| crystal | symmetry | case | method | remark | result |
|---|---|---|---|---|---|
| amorphous Si54Ta28B18 oxide | - | - | ML-r2SCAN+rVV10 | a learned potential made the glass | Young's modulus 61 GPa |
| Ba2PtBiF | P1, no. 1 | - | ML-hybrid DFT (HSE06) | - | estimated energy gap 0.23 eV |
| Ca3Cd6Ga3Sn2Au2 | P-3m1 | (01-13) surface | ML-DFT (r2SCAN) | - | work function 3.88 eV |
| glassy 62.1SiO2–26.9Ta2O5–11La2O3 (mol%) | - | - | ML-DFT (r2SCAN) | a learned potential made the glass | dielectric constant κ (static) 11.0 |
| amorphous Al53Si47 oxynitride with 19% N | - | - | ML-DFT (r2SCAN) | a learned potential made the glass | E_form -2.60 eV atom⁻¹ |
| CsTl(NO3)2 | C2/c, no. 15 | interstitial nitrogen | ML-r2SCAN+rVV10 with HSE06 band edges | further charges may be stable | (+1/0) level relative to the valence band maximum 1.86 eV |
| Ti in the Cu matrix (T = 450 K) | - | - | ML-DFT (r2SCAN) | - | GB segregation free energy -0.46 eV |
| Zn5Ga4Rh6Se20 | P2/c, no. 13 | - | ML-DFT (r2SCAN) | - | high-frequency dielectric constant ε∞ 11.5 |
| AgZn3BS5 | P1, no. 1 | boron on the zinc site | ML-r2SCAN with HSE06 band edges | further charges may be stable | (+1/0) level relative to the valence band maximum 2.46 eV |
| (114)-oriented MnCoZn2 surface | I4/mmm, no. 139 | - | ML-DFT (r2SCAN) | - | surface formation energy 1.72 J m-2 |
| Fe12Co8Sb9Ir3 | Cm, no. 8 | - | ML-DFT (r2SCAN) | - | modulus of elasticity in shear 52 GPa |
| Sr2La3Y3Ni16 | R3m, no. 160 | - | ML-r2SCAN, quasi-harmonic to first order | - | αV/3 at 300 K (r2SCAN) 13.2 ppm/K |